According to ML-r²SCAN+U and HSE06, Cr2GeO4 [Fddd] has a max. polar LO freq. of 828 cm-1.